ML-r²SCAN predicts that Ge(001) with a TaSi2 overlayer has an interfacial energy σ of 1.63 J m-2.